Estimated by a model fitted to DFT

| Compound | Theory | Remark | W_sep [J/m^2] |
|---|---|---|---|
| Pm-3m TmAu(100) on I41/amd TiO2(101) | ML-r2SCAN+rVV10 | this method failed a lab check: work of separation | 2.54 |
| Pnma NiSi(001) on Fm-3m Ac(100) | ML-r2SCAN+rVV10 | - | 2.85 |
| I4/m Nb4N5(001) on Fm-3m LaSe(100) | ML-r2SCAN+rVV10 | - | 1.64 |
| Nb₃B₂(111)/HgCdO₂(11-1) junction | ML-r2SCAN+rVV10 | this method failed a lab check: work of separation | 3.86 |